compound, space group, method, result
In3Sn40Sb21, P-1, ML-r²SCAN+rVV10, widest phonon gap 4 cm-1
Na3AsPu2S6, "P2_1, monoclinic", ML-r2SCAN, predicted band gap with spin-orbit coupling 0.46 eV
Zn22Ir3, "C2/m, monoclinic", ML-r2SCAN, universal anisotropy index 0.40
V3ScB8, "P6/mmm, hexagonal", ML-r2SCAN, unscreened plasma energy of free electrons 4.42 eV